Estimates for ideal, clean interfaces

{"formula": "WC(101̄1) on a PdGe(011) substrate", "xc": "surrogate r²SCAN+rVV10", "interfacial work of separation [J m-2]": 2.94}
{"formula": "Pm-3m Ni3Si(100) on Pca21 ZrO2(110)", "xc": "surrogate r²SCAN+rVV10", "remark": "this method failed a lab check: work of separation", "interfacial work of separation [J m-2]": 2.17}